tetragonal Ba2CaHfCoSi2Ni (space group I-4m2, tetragonal) by ML-r2SCAN => energy of formation -0.4 eV per atom
CsCr2CuMo4O16 (space group P1) by ML-HSE06 => energy of formation -2.0 eV per atom